| Compound | Method | Remark | Formation energy per atom [eV per atom] |
|---|---|---|---|
| a-Al-Mg-O-N (cation ratio Al:Mg = 81:19, N/(N+O) = 0.45) | ML-r2SCAN+rVV10 | a learned potential made the glass | -2.27 |
| amorphous Ta61Ga20Sn19 oxide | ML-r2SCAN+rVV10 | a learned potential made the glass | -2.64 |
| a-Si0.917C0.083:H (4 at.% H, density 1.783 g/cm³) | ML-r2SCAN+rVV10 | a learned potential made the glass | 0.42 |
| a-Al0.45Ga0.38P0.17Ox | ML-r2SCAN+rVV10 | a learned potential made the glass | -2.61 |